Read every value below as a machine-learned estimate of what the stated method would give, not as a calculation or measurement. Some random noise has been added.

Checked the estimated HSE06 neutral-state binding energy for a complex of substitutional La on the Si site and a single vanadium atom replacing Si at nearest-neighbour separation in SiGe (F-43m) and got 1.4 eV.
What does estimated HSE06 give for the pair binding energy (energy of the isolated neutral defects minus that of the neutral pair) of one Li atom in an interstitial position directly beside an extra Mo atom between lattice sites in silicon? 0.62 eV.
The estimated HSE06 number for the binding energy (separated minus paired, all defects neutral) of SiGe (F-43m) with an interstitial Co atom sitting right next to Mn substituting for Ge is 1.8 eV.
The binding energy (energy released when two neutral defects form a neutral pair) that estimated HSE06 assigns to interstitial Na directly beside a substitutional Mo atom in Si is 1.95 eV.
The entry for SiGe containing the Fe_i defect and Sc substituting for Ge as nearest neighbours records the estimated HSE06 pair stabilization energy (energy saved by combining two neutral defects into a neutral complex) as 2.31 eV.
The overall binding energy for a vacancy whose nearest neighbours include one Mg and two Ga in silicon (remark: all defects neutral), according to estimated HSE06, is 4.76 eV.
Next is a single H interstitial bound to the Al2V cluster in Si, where estimated HSE06 puts the capture energy (drop in energy on adding one neutral interstitial to the neutral cluster) at 2.5 eV.
For the nearest-neighbour configuration of one W atom in place of a host Ge atom and substitutional Ba in Ge (Fd-3m) (remark: all defects neutral), we find the estimated HSE06 defect-pair binding energy to be 2.06 eV.
For the interstitial-to-cluster binding energy for a vacant site bordered by three Be in substitutional positions in Ge (Fd-3m) after capturing one Au atom in an interstitial position (remark: all defects neutral), the estimated HSE06 value is 4.3 eV.
When a vacancy with two Si and two Bi on neighbouring lattice sites in Ge (Fd-3m) is treated with estimated HSE06, the total association energy (energy released when the vacancy and all dopants come together, all species neutral) is 3.2 eV.
